Estimates for ideal, clean interfaces

Crystal & Method & Remark & W$_{sep}$ [J/m2] \\
\hline
Ag(001) on MgTiO3(0001) (ilmenite structure) & ML-predicted r2SCAN+rVV10 & this method failed a lab check: a work of adhesion's change between two substrates & 0.7 \\
Cd(10$\bar{1}$0) on BaSb$_{2}$O$_{6}$(11$\bar{2}$0) & ML-predicted r2SCAN+rVV10 & this method failed a lab check: work of separation & 1.1 \\
Fm-3m Au(111) on P41212 SiO2(100) & ML-predicted r2SCAN+rVV10 & this method failed a lab check: work of separation & 1.5 \\
NbGa$_{3}$(001) on Ho(10$\bar{1}$0) & ML-predicted r2SCAN+rVV10 & - & 3.1 \\